Surrogate-model predictions

At the ML-estimated r2SCAN+rVV10 level, hafnium carbide (110) covered by gold(001) (remark: this method has passed no lab check, and failed one on pairs that react) shows a reversible work per unit area to separate the interface into two free surfaces of 3.14 J m⁻².
At the ML-estimated r2SCAN+rVV10 level, I4/mcm Ta2Si(112) on R-3m LiRhO2(0001) (remark: this method failed a lab check: work of separation) shows a work per unit area to separate the interface into two free surfaces of 2.02 J m⁻².